Predictions of a model fitted to DFT for real and hypothetical materials (not simulated directly).

Compound & Symmetry & Case & Functional & Result \\
\hline
TiV2Ga & Cmcm & - & ML-r²SCAN & average interband ε₂ between 800 and 2500 nm 40.6 \\
MgPdF4 & I4/mcm & neutral magnesium-site vacancy, Mg-rich chemical potentials & ML-r²SCAN & net moment change 2.28 μ_B \\
Li3Sc4Te & I4/mmm & - & ML-r2SCAN+rVV10 & total density of states (TDOS) at E_F 0.66 per eV per atom \\
Ca3Sb2O6 & P-1 & - & ML-r2SCAN shifted to the HSE06 gap & direct-transition absorption coefficient α(589 nm) 0.0 per μm \\